* BaSr6Mg2P6 (#4), calculated at 300 K: ML-r²SCAN+rVV10 lattice contribution to thermal conductivity in the isotopically pure limit 1.66 W/m-K
* cubic InTe(100)/cubic MgO(100) Schottky contact: ML-r²SCAN+rVV10 with HSE06 band edges (remark: this method failed a lab check) electron injection barrier 4.60 eV